## Y8SiBi4S3 (space group R-3m)
ML-r2SCAN+rVV10 results
predicted energy gap: 0.00 eV

## tetragonal MgTi₄Fe₂ (space group I4/mmm)
ML-r2SCAN meta-GGA results
predicted energy gap: 0.00 eV

## MgMnHgB3 (space group P-3m1)
ML-r2SCAN meta-GGA results
predicted energy gap: 0.00 eV

## monoclinic Ni₂PtRhO₈ (space group P2/m)
ML-r2SCAN meta-GGA results
predicted energy gap: 0.00 eV